Machine-learning estimates, not calculations

crystal  functional  remark  work of separation [J/m²]
CuAu(110) (P4/mmm) on top of CuInSe2(110) (I-42d)  estimated r2SCAN+rVV10  this method failed a lab check: work of separation  1.23
Se(10-10) (P3121) on top of LiZnN(110) (F-43m)  estimated r2SCAN+rVV10  -  0.76
P63/mmc Dy(10-11) on P4/mmm CoPt(101)  estimated r2SCAN+rVV10  -  3.87
Co(111) (Fm-3m) on top of Ba2MgWO6(111) (Fm-3m)  estimated r2SCAN+rVV10  this method failed a lab check: work of separation  0.83
RbHoS2(0001) (R-3m) on top of Na2Se(111) (Fm-3m)  estimated r2SCAN+rVV10  -  0.48
Fm-3m ThN(111) on P21212 Pd7Se4(110)  estimated r2SCAN+rVV10  -  3.62
SrHg(100) (Pm-3m) on top of YPd3(110) (Pm-3m)  estimated r2SCAN+rVV10  -  2.76
Bi4O7(010) (P-1) on top of NaYS2(0001) (R-3m)  estimated r2SCAN+rVV10  -  1.45
I4/mmm Pt2Si(101) on Fm-3m Co2MnSn(100)  estimated r2SCAN+rVV10  -  3.66
Pm-3m ScPt(110) on P4/mmm PdHg(111)  estimated r2SCAN+rVV10  -  2.7
P-62m CaAgAs(0001) on R-3m RbLaS2(0001)  estimated r2SCAN+rVV10  -  0.82
ScPd3(100) (Pm-3m) on top of MoN(10-10) (P63mc)  estimated r2SCAN+rVV10  -  3.67